Surrogate-model predictions

DyNiSb(100) (F-43m)/ThS2(100) (Pnma) / surrogate r2SCAN+rVV10 / work of separation 1.71 J/m^2
SnO(001) (P4/nmm)/Ba2OTe(001) (P4/nmm) / surrogate r2SCAN+rVV10 / work of separation 0.29 J/m^2
Li2Te(111) (Fm-3m)/SrTiO3(110) (Pm-3m) / surrogate r2SCAN+rVV10 / work of separation 0.65 J/m^2
HfTe3(001) (P2_1/m)/CoF2(100) (P4_2/mnm) / surrogate r2SCAN+rVV10 (remark: this method failed a lab check: work of separation) / work of separation 0.28 J/m^2
P6/mmm LaCu2(10-10) on Fd-3m SrPd2(110) / surrogate r2SCAN+rVV10 / work of separation 2.8 J/m^2
Y3Ge5(001) (Fdd2)/SrHfO3(010) (Pnma) / surrogate r2SCAN+rVV10 (remark: this method failed a lab check: work of separation) / work of separation 1.15 J/m^2
ScSe(100) (Fm-3m)/FeNi(101) (P4/mmm) / surrogate r2SCAN+rVV10 / work of separation 1.91 J/m^2
HfTe2(0001) (P-3m1)/YPO4(100) (I4_1/amd) / surrogate r2SCAN+rVV10 (remark: this method failed a lab check: work of separation) / work of separation 0.31 J/m^2
MoSi2(101) (molybdenum disilicide type)/V(110) interface / surrogate r2SCAN+rVV10 (remark: this method has passed no lab check, and failed one on pairs that react) / work of separation 4.59 J/m^2
SrCO3(101) (Pnma)/MgSiN2(010) (Pna2_1) / surrogate r2SCAN+rVV10 / work of separation 1.14 J/m^2
Al(111) (Fm-3m)/Cs2ZrCl6(110) (Fm-3m) / surrogate r2SCAN+rVV10 (remark: this method failed a lab check: work of separation) / work of separation 0.2 J/m^2
CoAl(110) (Pm-3m)/ZrRu(100) (Pm-3m) / surrogate r2SCAN+rVV10 / work of separation 4.07 J/m^2
Pd(111) (Fm-3m)/Sb2TeSe2(0001) (R3m) / surrogate r2SCAN+rVV10 (remark: this method failed a lab check: work of separation) / work of separation 1.57 J/m^2
Ti(10-10) (P6_3/mmc)/MoP(10-11) (P-6m2) / surrogate r2SCAN+rVV10 / work of separation 4.77 J/m^2
Er(0001) (P6_3/mmc)/LuMg(110) (Pm-3m) / surrogate r2SCAN+rVV10 / work of separation 2.19 J/m^2
PdGe(111) (Pnma)/Cu(110) (Fm-3m) / surrogate r2SCAN+rVV10 / work of separation 2.6 J/m^2
I4/mmm WSi2(001) on Pnma CoB(110) / surrogate r2SCAN+rVV10 / work of separation 4.01 J/m^2
CrO2(110) (P4_2/mnm)/GeTe(100) (Fm-3m) / surrogate r2SCAN+rVV10 (remark: this method failed a lab check: work of separation) / work of separation 1 J/m^2
YGe(010) (Cmcm)/V2GaC(0001) (P6_3/mmc) / surrogate r2SCAN+rVV10 / work of separation 3.57 J/m^2
Ta2C(01-11) (P-3m1)/InP(110) (F-43m) / surrogate r2SCAN+rVV10 (remark: this method failed a lab check: work of separation) / work of separation 1.94 J/m^2
P21/c MoO2(010) on P4/nmm BiOI(001) / surrogate r2SCAN+rVV10 (remark: this method failed a lab check: work of separation) / work of separation 0.17 J/m^2
TiSi(110) (Pnma)/InBi(001) (P4/nmm) / surrogate r2SCAN+rVV10 / work of separation 1.05 J/m^2
Pm-3m CsAu(100) on F-43m InP(110) / surrogate r2SCAN+rVV10 / work of separation 0.91 J/m^2
Cu3AsS4(010) (Pmn2_1)/ZnSiN2(100) (Pna2_1) / surrogate r2SCAN+rVV10 / work of separation 1.23 J/m^2